Within ML-r2SCAN+rVV10 with HSE06 band edges, a Mg2Ge(111)/CoAl2O4(100) stack is found to have a valence offset (film less substrate) of 2.51 eV.

a ZnGeP2(110)/NdGaO3(100) stack was studied in ML-r2SCAN+rVV10 with HSE06 band edges (remark: 4f levels left out), where its valence offset (film less substrate) equals 3.50 eV.

a SrS(100)/CuBSe2(101) stack was studied in ML-r2SCAN+rVV10 with HSE06 band edges, where its valence offset (film less substrate) equals -1.35 eV.

Within ML-r2SCAN+rVV10 with HSE06 band edges, a Cu2ZnSnSe4(100)/SrWO4(001) stack is found to have a valence offset (film less substrate) of 3.20 eV.

Within ML-r2SCAN+rVV10 with HSE06 band edges, a BaTe2(101)/AlInAs2(001) [zincblende (100)] stack, lattice match 3 is found to have a valence offset (film less substrate) of 0.16 eV.

Within ML-r2SCAN+rVV10 with HSE06 band edges, Pnma CaZrO3(100) on P-4m2 CdZnTe2(100) [zincblende (110)] is found to have a valence offset (film less substrate) of -2.90 eV.

Within ML-r2SCAN+rVV10 with HSE06 band edges, an AgBr(110)/ZnGa2O4(100) stack is found to have a valence offset (film less substrate) of 2.23 eV.

Within ML-r2SCAN+rVV10 with HSE06 band edges, R-3m Sr3P2O8(0001) on Pnma Sb2Se3(100) is found to have a valence offset (film less substrate) of -0.53 eV.

a t-ZrO2(101)/BaCu2S2(100) stack was studied in ML-r2SCAN+rVV10 with HSE06 band edges, where its valence offset (film less substrate) equals -3.36 eV.

P42/mnm ZnF2(110) on R-3c Al2O3(01-12) was studied in ML-r2SCAN+rVV10 with HSE06 band edges, where its valence offset (film less substrate) equals -0.80 eV.

an Al4CO4(010)/Si(100) stack was studied in ML-r2SCAN+rVV10 with HSE06 band edges, where its valence offset (film less substrate) equals -3.06 eV.

Within ML-r2SCAN+rVV10 with HSE06 band edges, a PbS(100)/InTaO4(110) stack is found to have a valence offset (film less substrate) of 3.29 eV.